Estimated by a model fitted to DFT

According to ML-r2SCAN+rVV10, α-Ti3AlC2(0001) on a tetragonal SrTiN2(001) substrate (remark: this method failed a lab check: work of separation) has an interface separation energy of 1.23 J/m².
At the ML-r2SCAN+rVV10 level, orthorhombic IrGe(001) on an oP10-CrB4(100) substrate shows an interface separation energy of 3.89 J/m².
At the ML-r2SCAN+rVV10 level, Cmcm ZrGe2(010) on P63/mmc WS2(0001) (remark: this method failed a lab check: work of separation) shows an interface separation energy of 0.87 J/m².
At the ML-r2SCAN+rVV10 level, Pnma SrCO3(100) on P63/mmc MgMoN2(0001) shows an interface separation energy of 1.13 J/m².
At the ML-r2SCAN+rVV10 level, P63/mcm Zr5Al3C(10-10) on Fd-3m CoCr2O4(110) (remark: this method failed a lab check: work of separation) shows an interface separation energy of 3.27 J/m².
At the ML-r2SCAN+rVV10 level, Im-3m Fe(110) on I-42m Cu2CdGeSe4(103) (remark: this method failed a lab check: work of separation) shows an interface separation energy of 2.36 J/m².
At the ML-r2SCAN+rVV10 level, face-centered cubic Au(111) on a tetragonal CuAl2(211) substrate shows an interface separation energy of 2.56 J/m².
At the ML-r2SCAN+rVV10 level, hexagonal Ru(10-11) on an orthorhombic AgCuS(100) substrate (remark: this method failed a lab check: work of separation) shows an interface separation energy of 2.99 J/m².
At the ML-r2SCAN+rVV10 level, rhombohedral CdCN2(01-12) on a SnSe(100) [Pnma] substrate shows an interface separation energy of 0.42 J/m².
At the ML-r2SCAN+rVV10 level, cubic HfW2(111) on an orthorhombic Cu3Sn(100) substrate shows an interface separation energy of 3.81 J/m².
At the ML-r2SCAN+rVV10 level, Mo(110) bonded to C(0001) (graphite type) (remark: this method failed its lab check) shows a work of interfacial separation per unit area of 0.91 J/m².
At the ML-r2SCAN+rVV10 level, orthorhombic Cu3Sn(001) on a cubic NbN(100) substrate shows an interface separation energy of 1.34 J/m².